Estimates, from a fitted model

Columns: ML-estimated volume per atom [Å³]; ML-estimated linear thermal expansion coefficient [×10⁻⁶ K⁻¹]; ML-estimated Debye temperature [K]
K2FeH4Se2O10 = 12.72 23 309
Zn₂O₃ [Pbca, No. 61] = 10.82 10 436
C2CaH4N2S2Te2 = 18.79 21 194
Co₂SnC₁₀N₂O₁₀ [P2₁/c, No. 14] = 17.27 9 274
BaB₄ = 12.52 6.7 682
CaCoS3 = 18.73 15 334
SrYb2Si3O10 = 12.73 6.2 469
Hg₂CoAg₂(SeS)₂ = 22.3 11 154